Estimates for ideal, clean interfaces

ML-estimated r2SCAN+rVV10 gives the δ-Ni₂Si(100)/α-Cr₂O₃(0001) interface (remark: this method failed a lab check: work of separation) a work of separation of 2.1 J/m². ML-estimated r2SCAN+rVV10 gives the monoclinic MoO₂(100)/rhombohedral Zr₃O(0001) interface a work of separation of 3.8 J/m². ML-estimated r2SCAN+rVV10 predicts that Pm-3m TbZn(110) on Pnma PdSi(111) has a work of separation of 2.8 J/m². ML-estimated r2SCAN+rVV10 predicts that the bcc Cr(100)/delafossite PtCoO₂(0001) interface has a work of separation of 5.8 J/m². ML-estimated r2SCAN+rVV10 predicts that the orthorhombic Nb₂B₃(010)/α-Ga(001) interface has a work of separation of 3.4 J/m². ML-estimated r2SCAN+rVV10 predicts that the hexagonal Pt₂B(0001)/A15 Nb₃Te(111) interface has a work of separation of 3.9 J/m². ML-estimated r2SCAN+rVV10 gives ZnF₂(100) covered by Sb(0001) (remark: this method has passed no lab check, and failed one on pairs that react) a work of separation of 0.3 J/m². ML-estimated r2SCAN+rVV10 predicts that the hexagonal C(0001)/hexagonal SrAgP(0001) interface (remark: this method failed a lab check: work of separation) has a work of separation of 0.8 J/m². ML-estimated r2SCAN+rVV10 predicts that the tetragonal FePt(100)/half-Heusler ZrCoBi(110) interface (remark: this method failed a lab check: work of separation) has a work of separation of 3 J/m². ML-estimated r2SCAN+rVV10 predicts that the SiO₂(101) (P4₁2₁2)/hexagonal K₃P(0001) interface has a work of separation of 2 J/m². ML-estimated r2SCAN+rVV10 predicts that TaC(001) covered by TiAl(101) (remark: this method has passed no lab check, and failed one on pairs that react) has a work of separation of 2.7 J/m². ML-estimated r2SCAN+rVV10 predicts that the cubic Ir(110)/D03 Fe₃Si(100) interface has a work of separation of 5.8 J/m². ML-estimated r2SCAN+rVV10 gives I41/a SrWO4(001) on R-3m LiCoO2(10-14) a work of separation of 0.9 J/m². ML-estimated r2SCAN+rVV10 predicts that the rhombohedral KPrO₂(10-14)/cubic HfO₂(110) interface has a work of separation of 1.6 J/m². ML-estimated r2SCAN+rVV10 predicts that 4H-type SiC(11−20) covered by Ti(0001) (remark: this method failed its lab check) has a work of separation of 4.4 J/m². ML-estimated r2SCAN+rVV10 gives P42/mnm Ti2N(111) on P4/nmm ZrS(001) a work of separation of 2.3 J/m². ML-estimated r2SCAN+rVV10 predicts that I4/mmm Bi2O2Se(103) on Fm-3m Rb2Te(110) has a work of separation of 0.5 J/m². ML-estimated r2SCAN+rVV10 gives the cubic RbF(100)/trigonal Pr₂O₂S(01-11) interface a work of separation of 0.5 J/m². ML-estimated r2SCAN+rVV10 gives the cubic LaMg(100)/cubic ZrRh₃(111) interface a work of separation of 3.3 J/m². ML-estimated r2SCAN+rVV10 predicts that the cubic LaMg₂(100)/SiC(100) (F-43m) interface (remark: this method failed a lab check: work of separation) has a work of separation of 4.1 J/m². ML-estimated r2SCAN+rVV10 predicts that the cubic LaS(100)/tetragonal Ta₂B(001) interface has a work of separation of 2.1 J/m². ML-estimated r2SCAN+rVV10 gives the AuCu3-type TmIn₃(100)/cubic TiN(100) interface a work of separation of 1.4 J/m². ML-estimated r2SCAN+rVV10 predicts that P6/mmm CoSn(0001) on Pm-3m YB6(111) has a work of separation of 2.7 J/m². ML-estimated r2SCAN+rVV10 predicts that the cubic ScPt₃(110)/cubic SrZrO₃(110) interface (remark: this method failed a lab check: work of separation) has a work of separation of 2 J/m².